| Crystal | Space group | Case | Theory | Result |
|---|---|---|---|---|
| Ir₃PdSi₄ | Pm | (101) surface | ML-r2SCAN | work function Φ 4.90 eV |
| YIrSn | P6̄2m | (112̄1) surface | ML-r2SCAN | E_surf 1.28 J/m^2 |